Li3P(10-10) [P6_3/mmc] with a GeO2(100) [P4_2/mnm] overlayer; ML-r2SCAN+rVV10 with HSE06 band edges; valence offset (film less substrate): -3.56 eV